| Formula | Space group | Case | Theory | Surface energy [J/m²] |
|---|---|---|---|---|
| Pt | #194 | (10-13) surface | ML-r²SCAN | 1.73 |
| Tl2HgSnTe4 | #121 | (110) surface | ML-r²SCAN | 0.17 |
| ordered BaIn0.5Ga0.5 | #123 | (104) surface | ML-r²SCAN | 0.52 |
| GdIrIn2 | Cmcm | (100) surface | ML-r²SCAN | 1.23 |
| ZnSnSe2 | #186 | (11-22) surface | ML-r²SCAN | 0.27 |
| PbBi7GaAl7O24 | #1 | (1-11) surface | ML-r²SCAN | 1.07 |
| Fe13Al2 | #2 | (01-1) surface | ML-r²SCAN | 2.41 |
| ZrWTeO8 | #3 | (21-1) surface | ML-r²SCAN | 0.96 |